Approximate values from a learned model (not simulated directly):

Within ML-DFT (r2SCAN), La2ScMo (#62) is found to have a transport spin polarization of 2 %.

Sr2ZnSnO5 (Cmc21) (at 300 K) was studied in ML-DFT (r2SCAN), where its median mean free path of heat-carrying phonons equals 14.5 nm.